Machine-learning estimates, not calculations

{"formula": "monoclinic HfO2", "sg": "P21/c", "case": "Br on O's site next to interstitial H", "xc": "ML-estimated HSE06", "binding energy (positive if they attract) (Br_O(+1) + H_i(-1) → Br_O–H_i(0)) [eV]": 0.58}
{"formula": "β-Si3N4", "sg": "P63/m", "case": "Re on Si's site next to interstitial K", "xc": "surrogate HSE06", "binding energy (positive if they attract) (between neutral defects) [eV]": 2.57}
{"formula": "zincblende Si0.5Ge0.5", "case": "substitutional Sb impurity at the Si site complexed with a substitutional Ca impurity at the Ge site, long-range-ordered alloy", "xc": "ML-predicted HSE06", "binding energy (positive if they attract) (Fermi level at mid-gap) [eV]": 0.97}
{"formula": "2H-AlN", "case": "substitutional Zn impurity at the Al site complexed with a substitutional Si impurity at the N site", "xc": "ML-HSE06", "binding energy (positive if they attract) (between neutral defects) [eV]": 2.49}
{"formula": "beta-Ga2O3", "sg": "C2/m", "case": "I on O's site next to In on Ga's site", "xc": "ML-estimated HSE06", "binding energy (positive if they attract) (I_O(+1) + In_Ga(0) → I_O–In_Ga(+1)) [eV]": -0.07}
{"formula": "wurtzite GaN", "sg": "P63mc, No. 186", "case": "N interstitial complexed with a Ga vacancy defect", "xc": "ML-predicted HSE06", "binding energy (positive if they attract) (v_Ga(0) + N_i(+1) → v_Ga–N_i(+1)) [eV]": 3.89}
{"formula": "monoclinic ZrO2", "sg": "P21/c", "case": "Be on Zr's site next to C on O's site", "xc": "estimated HSE06", "binding energy (positive if they attract) (Be_Zr(0) + C_O(+6) → Be_Zr–C_O(+6)) [eV]": 2.86}
{"formula": "α-Al2O3", "sg": "R-3c", "case": "Si on Al's site next to interstitial Cl", "xc": "ML-HSE06", "binding energy (positive if they attract) (Si_Al(+1) + Cl_i(-1) → Si_Al–Cl_i(0)) [eV]": 0.82}
{"formula": "2H-WS2", "sg": "P63/mmc", "case": "B on W's site next to Cd on W's site", "xc": "ML-predicted HSE06", "binding energy (positive if they attract) (B_W(-1) + Cd_W(-2) → B_W–Cd_W(-3)) [eV]": -0.21}
{"formula": "4H-SiC", "sg": "P63mc", "case": "interstitial C next to interstitial Na", "xc": "surrogate HSE06", "binding energy (positive if they attract) (C_i(-1) + Na_i(+1) → C_i–Na_i(0)) [eV]": 1.39}
{"formula": "bixbyite In2O3", "case": "interstitial N complexed with a substitutional S impurity at the O site", "xc": "ML-estimated HSE06", "binding energy (positive if they attract) (between neutral defects) [eV]": 0.1}
{"formula": "monoclinic ordered Hf0.5Zr0.5O2", "sg": "Pc, No. 7", "case": "interstitial H complexed with a substitutional Ti impurity at the Zr site, long-range-ordered alloy", "xc": "ML-estimated HSE06", "binding energy (positive if they attract) (Ti_Zr(-1) + H_i(+1) → Ti_Zr–H_i(0)) [eV]": 0.47}